Calculated results with some random noise added

Task: estimate the approximate HSE06 hybrid DFT result for the Ti_{Hf}–Zr_{Hf} complex in o-hafnium dioxide [Pca2₁].
Answer: charge-state transition level (0/-) referenced to the VBM 4.1 eV

Q: What does approximate HSE06 hybrid DFT give for the C_{B}–V_{B} complex in h-boron nitride [P6₃/mmc] (remark: v_B can rearrange into a lower defect)?
A: The E_bind (energy cost of separating the pair) for C_{B}⁺ + V_{B}⁻ → (C_{B}–V_{B})⁰ is 1.74 eV.

Q: What does approximate HSE06 hybrid DFT give for the P_{Si}–V_{Si} complex in 3C-carborundum (remark: P_Si–v_Si can rearrange into a lower defect)?
A: The charge-state transition level (0/-) under the CBM is 0.45 eV.

Task: estimate the approximate HSE06 hybrid DFT result for the As_{Si}–S_{Si} complex in Si (elemental silicon).
Answer: E_bind (energy cost of separating the pair) for As_{Si}⁺ + S_{Si}⁰ + e⁻ → (As_{Si}–S_{Si})⁰ 1.3 eV

Q: What does approximate HSE06 hybrid DFT give for C on O's site next to Mg on Zr's site in monoclinic ZrO2 [P21/c] (remark: the host may rearrange around C_O–Mg_Zr(+6); C_O–Mg_Zr(+6) may not be converged; C_O(+6) may not be converged)?
A: The E_bind (energy cost of separating the pair) for C_{O}⁶⁺ + Mg_{Zr}⁰ → (C_{O}–Mg_{Zr})⁶⁺ is 1.5 eV.

Q: What does approximate HSE06 hybrid DFT give for Sc_{Al} in AlN (aluminium nitride) (remark: at or just beyond a band edge in HSE06)?
A: The charge-state transition level (0/-) referenced to the VBM is 5.93 eV.

Q: What does approximate HSE06 hybrid DFT give for the Ca_{Ga}–Mn_{Ga} complex in GaN (gallium(III) nitride)?
A: The E_bind (energy cost of separating the pair) for Fermi energy at mid-gap is 0.31 eV.

Task: estimate the approximate HSE06 hybrid DFT result for the Be_{In}–O_{P} complex in InP (indium(III) phosphide).
Answer: E_bind (energy cost of separating the pair) for Be_{In}⁻ + O_{P}⁺ + 2 h⁺ → (Be_{In}–O_{P})²⁺ 1.23 eV